Surrogate-model predictions

Crystal  Symmetry  Case  Functional  Remark  Result
anatase (TiO2)  -  complex formed by a Fe interstitial defect and F at the O position (Fe_i–F_O)  estimated DFT-HSE06  shallow levels aren't counted  (+4/+3) defect level above the top of the valence band 1.49 eV
wurtzite GaN  P63mc  B on Ga's site next to Nb on Ga's site  ML-DFT-HSE06  shallow levels aren't counted  (+2/+1) defect level above the top of the valence band 2.11 eV
ZrO2  P42/nmc  He migration by the interstitial mechanism, tetragonal, charge 0  ML-predicted DFT-HSE06  -  migration barrier 1.27 eV
C  Fd-3m  complex formed by a Cr interstitial defect and O at a substitutional site (Cr_i–O_C)  surrogate DFT-HSE06  -  Eb (energy cost of separating the pair) for Fermi energy at mid-gap 4.09 eV
InGaZnO4  P2/m  complex formed by a Zn antisite on the Ga site and a Ga antisite on the O site (ZnGa–GaO), an ordered alloy  estimated DFT-HSE06  -  Eb (energy cost of separating the pair) for neutral defects 2.88 eV
baddeleyite-type HfO2  -  complex formed by a N interstitial defect and a vacant Hf site (N_i–Va_Hf)  surrogate DFT-HSE06  -  Eb (energy cost of separating the pair) for Fermi level at the host's own trapped hole's level 2.82 eV
HfZrO4  Pc  complex formed by Sc at the Zr position and Ca at the Zr position (ScZr–CaZr), an ordered alloy  ML-estimated DFT-HSE06  shallow levels aren't counted  (+1/0) defect level above the top of the valence band 0.69 eV
4H-SiC  -  complex formed by a vacant Si site and Co at the Si position (VSi–CoSi)  estimated DFT-HSE06  -  Eb (energy cost of separating the pair) for Co_Si′′ + Va_Si′′ ⇌ (Co_Si–Va_Si)′′′′ -1 eV